Machine-learning estimates, not calculations

According to surrogate r2SCAN+rVV10, orthorhombic KO(010)/cubic BP(110) has a work of separation of 0.5 J/m².
According to surrogate r2SCAN+rVV10, orthorhombic BaAg2(011)/hexagonal Cr2AlC(0001) has a work of separation of 2.06 J/m².